Every entry in this file is a machine-learned estimate of what the listed functional would return, not a calculated or measured result. Some random noise has been added.

In this work, the pairing energy (isolated neutral defects minus neutral pair, positive if bound) for silicon with the Ba-on-Si substitution sitting right next to the Ag interstitial at the ML-estimated HSE06 level is 2.43 eV.
Checked the ML-estimated r2SCAN segregation energy (final minus initial energy as the dopant leaves the semiconductor interior for the best interface site) for the HfGe/Si(111) heterointerface hosting an interstitial N atom (remark: an idealized interface) and got -1.87 eV.
ML-estimated HSE06 predicts the binding energy (drop in energy from two distant neutral defects to one neutral pair) for a complex of a vacancy left by a missing Si atom and Ru substituting for Si at nearest-neighbour separation in orthorhombic Si2N2O to be about 4.1 eV.
The table lists the ML-estimated r2SCAN segregation energy for an extra Hf atom between lattice sites at the interface of Si(110) with an overlayer of Sr5Ge3 (remark: an idealized interface) as about -2.2 eV.
Checked the ML-estimated HSE06 binding energy (drop in energy from two distant neutral defects to one neutral pair) for Ge with Ga on a host lattice site sitting right next to substitutional Li and got 0.2 eV.
In this work, the pairing energy (isolated neutral defects minus neutral pair, positive if bound) for zinc-blende AlAs with one Pd atom in place of a host Al atom sitting right next to a single Nb atom replacing Al at the ML-estimated HSE06 level is 1.38 eV.
Next is Mo on Si(001) with Li at an interstitial site at the interface (remark: an idealized interface), where ML-estimated r2SCAN puts the segregation energy per atom (most stable interface position minus a position inside the semiconductor) at -0.2 eV.
The ML-estimated HSE06 prediction for the association energy (energy released on pairing, with all species neutral) of the Pd interstitial with an extra B atom between lattice sites as its nearest neighbour in wurtzite BeO is 1.82 eV.
For one vanadium atom in an interstitial position and a single Co atom replacing C side by side in C, the ML-estimated HSE06 complex binding energy (sum of the two neutral formation energies minus that of the neutral pair) is 4.3 eV.
With exchange and correlation described by ML-estimated r2SCAN, the segregation energy per atom (most stable interface position minus a position inside the semiconductor) for N at an interstitial site at the interface of SiGe(001) with an overlayer of Na (bcc) (remark: an idealized interface) is about -1.8 eV.
The ML-estimated HSE06 data give the association energy (energy released on pairing, with all species neutral) for an empty Ge lattice site directly beside the Pd interstitial in SiGe as 3.1 eV.
We consider an interface between Pd5In3 and Si(111) containing a substitutional Al atom (remark: an idealized interface), for which the ML-estimated r2SCAN segregation energy (best interface site versus semiconductor bulk, negative values favour pile-up) is about -1.55 eV.
